Properties predicted by machine learning

Calculations on NaCa$_2$TaZn$_7$F$_{24}$ (space group No. 2) with ML-r²SCAN yield a predicted minimum vertical band gap in the presence of SOC of 4.9 eV.
With ML-HSE, we obtain for K$_6$Au$_2$Cl$_6$O (space group No. 89) a predicted minimum vertical band gap in the presence of SOC of 4.4 eV.
Calculations on Ba3Sr3Sb2AsP (space group P21/c) with ML-r2SCAN+rVV10 yield a predicted minimum vertical band gap in the presence of SOC of 1.1 eV.
With ML-r²SCAN, we obtain for barium aluminum scandium sulfide (BaAlScS$_3$) (space group No. 11) a predicted minimum vertical band gap in the presence of SOC of 0.6 eV.
Calculations on AuCOI (space group No. 63) with ML-r2SCAN+rVV10 yield a predicted minimum vertical band gap in the presence of SOC of 1.7 eV.
With ML-HSE, we obtain for gold gallium tin sulfide (AuGa$_3$Sn$_2$S$_8$) (space group No. 160) a predicted minimum vertical band gap in the presence of SOC of 0.8 eV.
With ML-HSE, we obtain for TlCuBr3 (space group C2/m) a predicted minimum vertical band gap in the presence of SOC of 1.6 eV.
With ML-HSE, we obtain for NaAgSn2I6 (space group R3) a predicted minimum vertical band gap in the presence of SOC of 2.1 eV.
With ML-HSE, we obtain for Cs2HgSn (space group Cmcm) a predicted minimum vertical band gap in the presence of SOC of 0.8 eV.
Calculations on silver iridium fluoride (AgIrF$_4$) (space group No. 140) with ML-r²SCAN yield a predicted minimum vertical band gap in the presence of SOC of 1.2 eV.
With ML-r²SCAN, we obtain for strontium bismuth oxide (Sr$_3$Bi$_2$O$_8$) (space group No. 166) a predicted minimum vertical band gap in the presence of SOC of 1.7 eV.